Estimated by a model fitted to DFT

Calculations on SrMg2As2(0001) [P-3m1] with a ScSi(001) [Cmcm] overlayer with ML-estimated r²SCAN+rVV10 (remark: this method failed a lab check: work of separation) yield a work of separation of 1.22 J/m².
Calculations on CoAl(100) [Pm-3m] with a CuAl(10-1) [C2/m] overlayer with ML-estimated r²SCAN+rVV10 yield a work of separation of 5.34 J/m².
With ML-estimated r²SCAN+rVV10, we obtain for TcP3(100) [Pnma] with a SrO(100) [Fm-3m] overlayer a work of separation of 0.57 J/m².
With ML-estimated r²SCAN+rVV10, we obtain for GeSe(100) [Pnma] with an Ir4Si5(001) [P2_1/m] overlayer (remark: this method failed a lab check: work of separation) a work of separation of 1.18 J/m².
Calculations on PtGe2(010) [Pnnm] with a Pt2Si(100) [I4/mmm] overlayer with ML-estimated r²SCAN+rVV10 yield a work of separation of 2.27 J/m².
With ML-estimated r²SCAN+rVV10, we obtain for Mo3Si(100) [Pm-3n] with an ErMg(100) [Pm-3m] overlayer a work of separation of 3.35 J/m².
Calculations on SrZnO2(101) [Pnma] with a NbN(10-10) [P-6m2] overlayer with ML-estimated r²SCAN+rVV10 (remark: this method failed a lab check: work of separation) yield a work of separation of 1.26 J/m².
With ML-estimated r²SCAN+rVV10, we obtain for Sn(100)/sinoite-type Si2N2O(110) (remark: this method failed its lab check) a work of separation of 1.08 J/m².
With ML-estimated r²SCAN+rVV10, we obtain for CaHI(001) [P4/nmm] with an ErAs(100) [Fm-3m] overlayer (remark: this method failed a lab check: work of separation) a work of separation of 0.43 J/m².
With ML-estimated r²SCAN+rVV10, we obtain for I-42d ZnSnP2(110) on Fddd Sc2Se3(001) a work of separation of 1.18 J/m².
With ML-estimated r²SCAN+rVV10, we obtain for Ba2HfS4(001) [I4/mmm] with a LaNi2(100) [Fd-3m] overlayer (remark: this method failed a lab check: work of separation) a work of separation of 1.35 J/m².
Calculations on Fm-3m La(100) on R-3m Ca2PI(0001) with ML-estimated r²SCAN+rVV10 (remark: this method failed a lab check: work of separation) yield a work of separation of 0.57 J/m².
With ML-estimated r²SCAN+rVV10, we obtain for MnPS3(001) [C2/m] with a Ba2PbO4(001) [I4/mmm] overlayer a work of separation of 0.38 J/m².
Calculations on CoSi2(110) [Fm-3m] with an Ag(111) [Fm-3m] overlayer with ML-estimated r²SCAN+rVV10 yield a work of separation of 2.34 J/m².
With ML-estimated r²SCAN+rVV10, we obtain for ZnS(10-10) [P6_3mc] [4H polytype] with an Ag(110) [Fm-3m] overlayer (remark: this method failed a lab check: work of separation) a work of separation of 0.94 J/m².
Calculations on BaSrTi2O6(110) [I4mm] [perovskite (100)] with a Ba2OTe(001) [P4/nmm] overlayer with ML-estimated r²SCAN+rVV10 yield a work of separation of 0.6 J/m².
Calculations on HgI2(001) [P4_2/nmc] with an Er(0001) [P6_3/mmc] overlayer with ML-estimated r²SCAN+rVV10 (remark: this method failed a lab check: work of separation) yield a work of separation of 2.26 J/m².
Calculations on B6P(10-11) [R-3m] with a BaTiO3(210) [P4mm] overlayer with ML-estimated r²SCAN+rVV10 yield a work of separation of 1.6 J/m².
With ML-estimated r²SCAN+rVV10, we obtain for I4/mmm CaO2(001) on P42/mnm MgH2(101) a work of separation of 0.44 J/m².
Calculations on Pnnm RuSb2(010) on P-3m1 SnSe2(0001) with ML-estimated r²SCAN+rVV10 yield a work of separation of 0.44 J/m².
With ML-estimated r²SCAN+rVV10, we obtain for Fm-3m PtSn2(111) on Pmmn TaNi3(100) a work of separation of 2.46 J/m².
Calculations on GeTe(100) [Fm-3m] with a ThS2(100) [Pnma] overlayer with ML-estimated r²SCAN+rVV10 yield a work of separation of 0.38 J/m².
With ML-estimated r²SCAN+rVV10, we obtain for AuZn(100) [Pm-3m] with a LaS(100) [Fm-3m] overlayer a work of separation of 1.66 J/m².
With ML-estimated r²SCAN+rVV10, we obtain for AlAs(110) [F-43m] with a CsCl(100) [Pm-3m] overlayer a work of separation of 0.71 J/m².
With ML-estimated r²SCAN+rVV10, we obtain for Fd-3m LiGa(100) on P-3m1 Ni2In3(01-11) a work of separation of 1.87 J/m².
Calculations on PbClF(001) [P4/nmm] with a LaOS(111) [Cmce] overlayer with ML-estimated r²SCAN+rVV10 yield a work of separation of 0.42 J/m².
Calculations on OsAl2(101) [I4/mmm] with an YSi2(10-10) [P6/mmm] overlayer with ML-estimated r²SCAN+rVV10 (remark: this method failed a lab check: work of separation) yield a work of separation of 3.01 J/m².
Calculations on Ta(110)/zircon-type ScPO4(100) with ML-estimated r²SCAN+rVV10 (remark: this method failed a lab check: a work of adhesion's change between two substrates) yield a work of separation of 1.17 J/m².
Calculations on Al(111)/B-type pentoxide-type Nb2O5(111) with ML-estimated r²SCAN+rVV10 (remark: this method failed a lab check: a work of adhesion's change between two substrates) yield a work of separation of 1.1 J/m².
With ML-estimated r²SCAN+rVV10, we obtain for Ti3AlC(100) [Pm-3m] with a Sc2C(0001) [P-3m1] overlayer a work of separation of 3 J/m².
With ML-estimated r²SCAN+rVV10, we obtain for I4/m Ti5Se4(110) on P4/mmm K2PtCl4(001) (remark: this method failed a lab check: work of separation) a work of separation of 0.6 J/m².
Calculations on TiTc(110) [Pm-3m] with an YGe(010) [Cmcm] overlayer with ML-estimated r²SCAN+rVV10 yield a work of separation of 3.35 J/m².